Surrogate-model predictions for possibly hypothetical materials (not first-principles results)

When PbZrO3/AgNbO3 on PbSnO3(001) is calculated with an ML model of a dielectric-dependent hybrid + SOC (remark: this method failed a lab check), the electron barrier from the first layer into the second is -1.28 eV. We ran ML-DFT (r2SCAN) on a dilute Cd impurity in fcc Cu and found that its heat of solution from its element is 0.63 eV. When a-Si-P-Al-Ge-O (cation ratio Si:P:Al:Ge = 75:15:6:4) is calculated with ML-DFT (r2SCAN) (remark: a learned potential made the glass), the static dielectric constant is 4.03. We ran ML-hybrid DFT (HSE06) on UVO3(AsO4)(SO4) [P-1] and found that its estimated band gap is 3.52 eV. We ran ML-DFT (r2SCAN) on Ba3S2O9 [P63/mmc] and found that its electronic permittivity by r2SCAN is 2.94. When the V(Se) defect in Ba2Bi2Se5 [Ima2] (at the chemical potential limit most favorable to the defect) is calculated with ML-r²SCAN with HSE06 band edges (remark: further charges may be stable), the formation energy with Fermi level in mid gap is 0.57 eV. When TlFeTe2 [Fdd2] is calculated with ML-r²SCAN+rVV10 (remark: without LO-TO splitting), the highest zone-center phonon is 240 cm⁻¹. When TaCrPd6 [P4/mmm] is calculated with ML-DFT (r2SCAN), the bulk modulus is 191 GPa. When amorphous Ga23Ge18Se49Te10 is calculated with ML-r²SCAN+rVV10 (remark: a learned potential made the glass), the Young's modulus is 29.6 GPa. We ran ML-r²SCAN with HSE06 band edges on an Os/GaN(000-1) stack (remark: this method failed a lab check) and found that its electron barrier is 1.23 eV. We ran ML-r²SCAN+rVV10 on a-Zr-Si-La-O (cation ratio Zr:Si:La = 52:39:9) (remark: a learned potential made the glass) and found that its density is 4.35 g/cm³. When Ti2Mo6Al [P-3m1] is calculated with ML-r²SCAN+rVV10, the bulk modulus is 209 GPa. When a-Sr-Zr-Bi-O (cation ratio Sr:Zr:Bi = 42:40:18) is calculated with ML-r²SCAN+rVV10 (remark: a learned potential made the glass), the formation energy is -3.07 eV/atom. When ordered Na0.5Li0.5LaZn2F8 [C222] is calculated with ML-DFT (r2SCAN), the mean lattice thermal conductivity with one isotope of each element at 300 K by the Boltzmann equation in r2SCAN is 1.59 W/(m K). We ran ML-DFT (r2SCAN) on iron-cobalt-yttrium-boron amorphous alloy (60 at.% Fe, 10 at.% Co, 7 at.% Y and 23 at.% B) (remark: a learned potential made the glass) and found that its formation energy is 0.00 eV/atom. We ran ML-r²SCAN+U+rVV10 on CeCoInCl6 [Pc] and found that its estimated band gap is 1.66 eV. We ran ML-r²SCAN+rVV10 with HSE06 band edges on a film of rhombohedral RbNdSe2(0001) on tetragonal Ga2AsP(100) [zincblende (110)] (remark: 4f levels left out) and found that its valence offset (film less substrate) is 1.12 eV. When CrFePN [P-6m2] is calculated with ML-DFT (r2SCAN), the bulk modulus is 168 GPa. When the PbSnO3/LaScO3 heterojunction (substrate: NaNbO3(001)) is calculated with an ML model of a dielectric-dependent hybrid + SOC (remark: this method failed a lab check), the hole barrier from the first layer into the second is 0.48 eV. When H interstitial migration in C16H20N2 [P21/c] (ion charge: 2, path: the easiest) is calculated with ML-r²SCAN on a learned potential's paths, the migration barrier is 0.49 eV. When O vacancy in LiVMoO6 [P-1] (in the growth that favours it most) is calculated with ML-r²SCAN with HSE06 band edges (remark: further charges may be stable), the formation energy with Fermi level in mid gap is 0.07 eV. When Cr2O3Se [Pm] is calculated with ML-DFT (r2SCAN), the bulk modulus is 138 GPa. When BiPO4 [I41/a] is calculated with ML-DFT (r2SCAN), the electronic permittivity by r2SCAN is 4.46. We ran ML-r²SCAN+rVV10 on R-3m B(11-20) on R-3m KLaO2(10-14) (remark: this method failed a lab check) and found that its work of separation is 1.92 J/m².